Machine-learning estimates, not calculations

Q: What does surrogate HSE06 give for Cd on Si's site next to O on Hf's site in hafnon (HfSiO4)?
A: The defect-pair binding energy for Cd_Si(-1) + O_Hf(+1) → Cd_Si–O_Hf(0) is 2.07 eV.